Predictions of a model fitted to DFT for real and hypothetical materials (not simulated directly)

Crystal, Space group, Case, Method, Remark, Result
Cmcm YGe3(010) on C2/m Ga2O3(100), -, -, ML-r2SCAN+rVV10 with HSE06 band edges, this method failed a lab check, n-type Schottky barrier height -0.16 eV
Sc3Ga5O12, Pm, at 300 K, ML-r2SCAN, -, isotope-pure lattice thermal conductivity (LTC) 11.4 W/(m K)
Y0.6Al0.4O1.5/ML MoS2, -, -, ML-r2SCAN with hybrid band edges, a learned potential made the glass; this method failed a lab check, conduction band offset (Y0.6Al0.4O1.5 relative to MoS2) 3.26 eV
amorphous Ga70Ta30 oxide, -, -, ML-r2SCAN+rVV10, a learned potential made the glass, elastic modulus 97 GPa
Zr9C8S2, R-3m, (01-12) surface, ML-PBEsol, -, work function φ 4.14 eV
"trigonal SrMg2N2(10-11) deposited on orthorhombic Si2N2O(100), lattice match 4", -, -, ML-r2SCAN+rVV10 with HSE06 band edges, -, VBM of SrMg2N2 relative to Si2N2O 2.83 eV
MgCoOS, No. 186, -, ML-r2SCAN and HSE06, -, high-frequency relative permittivity 4.67
"amorphous SiO2/HfO2 with a mixed-oxide dipole layer (75% Po, 25% Mg)", -, -, ML-r2SCAN, a learned potential made the glass; this method failed a lab check; the HfO2 is largely crystalline, Vth change -0.782 V
C4H4MnN8O2, No. 14, -, ML-HSE06, -, estimated electronic band gap 3.41 eV
Rh4WZn, No. 216, -, ML-r2SCAN, -, Drude plasma energy ħΩ_p 4.52 eV
amorphous In42Zn39Ge19 oxide, -, -, ML-r2SCAN+rVV10, a learned potential made the glass, density (d) 5.98 g/cm^3
interface of LaGaO3 with SrxPb1−xZrO3 (x = 0.5) grown on SrTiO3(001), -, -, an ML model of a dielectric-dependent hybrid + SOC, this method failed a lab check, VBM of LaGaO3 relative to Sr0.5Pb0.5ZrO3 -1.04 eV